Surrogate-model predictions

ML-estimated HSE06 run on rhombohedral LaAlO3, vacancy of La next to interstitial C finished: binding energy of the neutral pair = 9.18 eV
surrogate HSE06 run on α-quartz SiO2, Ga_Si-Li_Si pair (remark: shallow levels aren't counted) finished: (-3/-4) level measured from the valence band maximum = 5.36 eV
ML-HSE06 run on bulk hexagonal BN, vacancy on the B sublattice with N substituting for B as its nearest neighbour (remark: shallow levels aren't counted) finished: energy of the +1/0 transition above the valence band top = 1.39 eV
ML-predicted HSE06 run on m-HfO2, first-neighbour pair formed by Sn on the Hf sublattice and an extra N atom between lattice sites finished: binding energy (attraction positive) for Sn_Hf(0) + N_i(+2) → Sn_Hf–N_i(+2) = 0.3 eV
estimated r2SCAN run on θ-Al2O3, Mn_i carrying total charge +3 finished: diffusion barrier = 1 eV
ML-HSE06 run on rock-salt MgO, In_Mg-Cr_i complex (remark: shallow levels aren't counted) finished: ε(+4/+3) − E_V = 1.28 eV
ML-predicted HSE06 run on quartz-type GeO2, In_Ge-Sb_Ge pair (remark: shallow levels aren't counted) finished: +1/0 transition level relative to the CBM (downward) = 4.82 eV
ML-HSE06 run on wurtzite AlN, Sr occupying one Al site next to a vacancy on the N sublattice (remark: shallow levels aren't counted) finished: ε(0/-1) referenced to the valence band edge = 4.63 eV
ML-estimated HSE06 run on wurtzite ZnO, one Li atom in place of a host Zn atom and the Te-on-O substitution side by side finished: binding energy for E_F pinned at mid-gap = 0.52 eV
ML-HSE06 run on β-Ga2O3, nearest-neighbor pair of an extra, interstitial Ni atom and a V_Ga vacancy finished: binding energy (positive if they attract) (v_Ga(-1) + Ni_i(+2) → v_Ga–Ni_i(+1)) = 3.05 eV
ML-estimated HSE06 run on rutile TiO2, one N atom in an interstitial position as a nearest neighbour of Ni occupying one Ti site (remark: shallow levels aren't counted) finished: location of ε(+1/0) above the valence band edge = 1.02 eV
ML-HSE06 run on bixbyite Sc2O3, Be interstitial beside C on the Sc site finished: equilibrium binding energy at the conduction band's bottom = 3.59 eV